These calculated values have been blurred a little, so none is exact

| Crystal | Case | Method | Remark | Position of the +1/-1 level above the VBM [eV] |
|---|---|---|---|---|
| monoclinic HfO2 | interstitial Li | approximate HSE06 | some electrons of Li_i(-1) may be the host's own | 5.37 |